Learned estimates of DFT results for known or invented materials (not calculations)

When Mg9Zr7In7H5Rh8 (F-43m) is calculated with ML-r2SCAN, the rigidity modulus is 51 GPa.

We ran ML-r2SCAN on the Ce_Li + Li_Ce antisite pair in B11 Ce1 Li1 Ni6 Sc2 (Imm2) (charge: 0) and found that its formation energy of a close antisite pair is 1.81 eV.

We ran ML-r2SCAN+rVV10 with HSE06 band edges on Au(111) on MgWO4(010) (wolframite structure) and found that its n-type Schottky barrier is 1.75 eV.

We ran ML-r2SCAN on Ca1 Fe4 N4 O1 (I4/m) and found that its bulk modulus K is 115 GPa.